Estimated by a model fitted to DFT

crystal & method & remark & result \\
\hline
tetragonal CoPt (001)/cubic ScPt$_3$ (100) & surrogate r²SCAN+rVV10 & - & work of interfacial separation 4 J m-2 \\
cubic ErSb (100)/orthorhombic MgB$_4$ (101) & surrogate r²SCAN+rVV10 & this method failed a lab check: work of separation & work of interfacial separation 1.5 J m-2 \\
orthorhombic TiSi (001)/3C-Ag (100) & surrogate r²SCAN+rVV10 & - & work of interfacial separation 2 J m-2 \\
Ga(010) on Mo2C(111) (ζ-Fe2N structure) & surrogate r²SCAN+rVV10 & this method has passed no lab check, and failed one on pairs that react & work of separation (WoS) 3.1 J m-2 \\
RuAl (110)/BeAl$_2$O$_4$ (101) (olivine type) interface & surrogate r²SCAN+rVV10 & this method failed a lab check: a work of adhesion's change between two substrates & work of separation (WoS) 1.5 J m-2 \\
hexagonal V$_2$AlC (0001)/TiSi$_2$ (010) [Fddd] & surrogate r²SCAN+rVV10 & - & work of interfacial separation 4.6 J m-2 \\
cubic ScSb (100)/trigonal Pr$_2$O$_2$Se (01$\bar{1}$1) & surrogate r²SCAN+rVV10 & this method failed a lab check: work of separation & work of interfacial separation 1 J m-2 \\
zircon-type ZrSiO$_4$ (110)/matlockite-type BaHBr (001) & surrogate r²SCAN+rVV10 & - & work of interfacial separation 0.4 J m-2 \\
Pm-3m ThRh3(100) on Pnma NiSi(111) & surrogate r²SCAN+rVV10 & - & work of interfacial separation 5.2 J m-2 \\
hexagonal VP (10$\bar{1}$0)/tetragonal YB$_4$ (001) & surrogate r²SCAN+rVV10 & - & work of interfacial separation 2.4 J m-2 \\
B35 CoSn (0001)/monoclinic CuNbO$_3$ (021) & surrogate r²SCAN+rVV10 & this method failed a lab check: work of separation & work of interfacial separation 1.3 J m-2 \\
cubic TbHg (111)/monoclinic Ta$_2$Te$_3$ (20$\bar{1}$) & surrogate r²SCAN+rVV10 & - & work of interfacial separation 1.6 J m-2 \\